# Values estimated by a neural network for known or invented materials (not calculations)

| compound | space group | functional | plasma frequency ωp [eV] |
|---|---|---|---|
| Ce2PdFe3 | P6/mmm | ML-r2SCAN | 2.40 |
| Ni8 Pd1 | #139 | ML-r2SCAN | 6.49 |
| MnFeGe | P3m1 | ML-r2SCAN | 3.77 |
| Cu21 Ni14 Pt3 Se4 | #128 | ML-r2SCAN+rVV10 | 2.96 |